Task: estimate the ML-r²SCAN with HSE06 band edges result for an oxygen self-interstitial (O(i)) in monoclinic strontium aluminum oxide (Sr11Al14O32) (C2, monoclinic) (in the growth that favours it most) (remark: further charges may be stable).
Answer: formation energy at the VBM for charge state +1 1.2 eV

Task: estimate the ML-r²SCAN with HSE06 band edges result for nitrogen on the oxygen site (N(O)) in monoclinic magnesium molybdenum oxide (MgMoO4) (C2/m, monoclinic) (in the growth that favours it most) (remark: further charges may be stable).
Answer: formation energy at the VBM for charge state +1 2.9 eV

Q: What does ML-r²SCAN+rVV10 with HSE06 band edges give for lanthanum on the calcium site (La(Ca)) in tetragonal strontium calcium selenide (SrCaSe2) (P4/nmm, tetragonal) (in the growth that favours it most) (remark: further charges may be stable)?
A: The formation energy at the VBM for charge state +1 is -2.3 eV.

Q: What does ML-r²SCAN with HSE06 band edges give for P on Si's site in Zn2SiO4 (I-42d) (in the growth that favours it most) (remark: further charges may be stable)?
A: The formation energy at the VBM for charge state +1 is -3.5 eV.

Q: What does ML-r²SCAN with HSE06 band edges give for nitrogen on the silicon site (N(Si)) in tetragonal AgCuHgSiSe4 (I-4, tetragonal) (in the growth that favours it most) (remark: further charges may be stable)?
A: The formation energy at the VBM for charge state +1 is 3.1 eV.

Q: What does ML-r²SCAN+rVV10 with HSE06 band edges give for interstitial hydrogen (H(i)) in orthorhombic rubidium gold selenide (RbAuSe) (Cmcm, orthorhombic) (in the growth that favours it most) (remark: further charges may be stable)?
A: The formation energy at the VBM for charge state +1 is 0.9 eV.

Task: estimate the ML-r²SCAN with HSE06 band edges result for an oxygen self-interstitial (O(i)) in cubic yttrium oxide (Y2O3) (Ia-3, cubic) (in the growth that favours it most) (remark: further charges may be stable).
Answer: formation energy at the VBM for charge state +1 1.4 eV

Q: What does ML-r²SCAN+rVV10 with HSE06 band edges give for nitrogen on the tellurium site (N(Te)) in cubic mercury cadmium telluride (HgCd7Te8) (F-43m, cubic) (in the growth that favours it most) (remark: further charges may be stable)?
A: The formation energy at the VBM for charge state +1 is 4.6 eV.

Task: estimate the ML-r²SCAN with HSE06 band edges result for Br on O's site in AgAlO2 (R-3m) (in the growth that favours it most) (remark: further charges may be stable).
Answer: formation energy at the VBM for charge state +1 3.2 eV

Task: estimate the ML-r²SCAN with HSE06 band edges result for Ca on O's site in ZnAuGaO4 (R3m) (in the growth that favours it most) (remark: further charges may be stable).
Answer: formation energy at the VBM for charge state +1 3.4 eV

Q: What does ML-r²SCAN+rVV10 with HSE06 band edges give for indium on the cadmium site (In(Cd)) in triclinic Cd2PoGeAsP3 (P-1, triclinic) (in the growth that favours it most) (remark: further charges may be stable)?
A: The formation energy at the VBM for charge state +1 is -0.3 eV.

Task: estimate the ML-r²SCAN with HSE06 band edges result for fluorine on the sulfur site (F(S)) in monoclinic Cu2GaBiSe2S2 (C2, monoclinic) (in the growth that favours it most) (remark: further charges may be stable).
Answer: formation energy at the VBM for charge state +1 0.5 eV